The following values are all machine-learning estimates of the named functional's results, rather than calculations or measurements. Some random noise has been added.

[ML-predicted r2SCAN] The relaxed film-substrate work of separation for the interface between Cr(110) and FeB-type TiB(210) containing a sheet density of 5.1e14 O atoms per cm² (remark: not checked against measurements) is 3.4 J/m².
Applied to the Al_i defect taken up by a vacant La site in LaAlO3 (R-3c), ML-predicted HSE06 gives the pair binding strength (energy by which the neutral pair lies below its separate neutral constituents) as 9.9 eV.
For the bulk-to-interface segregation energy for a single Zn interstitial at the buried interface of ScCo-covered Si(110) (remark: an idealized interface), the ML-predicted r2SCAN value is -2.67 eV.
For substitutional Si on the O site immediately neighbouring the Ba_Ga substitutional defect in Ga2O3 (C2/m) (remark: all defects neutral), ML-predicted HSE06 gives the defect-pair binding energy as about 2.0 eV.
Checked the ML-predicted r2SCAN relaxed work of separation (impurity left on the energetically preferred surface) for the K(110)/calcium hexaboride-type LaB6(111) boundary decorated with an amount of Zr equivalent to 3.50 ML (remark: not checked against measurements) and got 0.6 J/m².
The ML-predicted r2SCAN data give the segregation energy (minimum dopant energy over interface sites minus its energy within the semiconductor) for Ga on a host lattice site placed at the amorphous Ta0.8Zr0.2O2.4-on-SiGe3(001) interface (remark: an idealized interface; a learned potential made the glass) as -0.26 eV.
Checked the ML-predicted HSE06 neutral complex binding energy for In0.5Ga0.5As, with In and Ga in alternate (001) planes (the real alloy is mostly random) with substitutional Cr on the In site sitting right next to the As vacancy and got -0.4 eV.
Note on a single Zn interstitial paired with the O_i defect at nearest-neighbour distance in germanium: pair binding strength (energy by which the neutral pair lies below its separate neutral constituents) with ML-predicted HSE06 is 1.2 eV.
For a system consisting of Sc(0001) deposited over 14.0 C atoms per square nanometre on Ta-ended CuAl2-type Ta2B(001) (remark: this method has passed no lab check, and failed one on pairs that react), the ML-predicted r2SCAN+rVV10 work of separation (relaxed, with the impurity staying on whichever surface gives the lower energy) is 3.6 J/m2.
The ML-predicted HSE06 functional places the interstitial detachment energy (cost of moving the added interstitial far from the cluster, all species neutral) for a single TeV defect in Ge (Fd-3m) after capturing an extra Pt atom between lattice sites at 3.4 eV.
In this work, the sequential binding energy (energy with which the preformed neutral cluster holds one further neutral interstitial) for an interstitial Cl atom attached to a vacancy whose nearest neighbours include three Al in germanium at the ML-predicted HSE06 level is 4.50 eV.
ML-predicted r2SCAN predicts the segregation energy (best interface site versus semiconductor bulk, negative values favour pile-up) for the Ga-on-Ge substitution at the Ge(111) face beneath a layer of Nb (remark: an idealized interface) to be about -0.51 eV.
